# Predictions of a model fitted to DFT (not simulated directly)

According to ML-r2SCAN+rVV10, a-B0.73Mg0.27O0.99N0.25 (remark: a learned potential made the glass) has a gravimetric density of 2.29 g/cm^3.
At the ML model of the study of adsorption in HSE06 (starting from r2SCAN's structures) level, the (110) surface of Cu2SnS3 (Cc) shows a ΔE_H* (HSE06) of -0.22 eV.